Properties predicted by machine learning for real and hypothetical materials (not first-principles results).

Sn2Cu3Ni3 (No. 47)
functional: ML-DFT (r2SCAN)
G: 59 GPa